ML-r²SCAN gives CaMgSn2N4 in No. 166 an E_f of -0.54 eV per atom.
ML-r²SCAN gives Sr2Ga7AuBi3 in C2/m an E_f of -0.30 eV per atom.
ML-vdW-DF3-opt2 gives ThMg4Co3Sn2 in No. 62 an E_f of -0.14 eV per atom.
ML-r2SCAN+rVV10 predicts that Dy10Se11S3 in P2/m has an E_f of -2.22 eV per atom.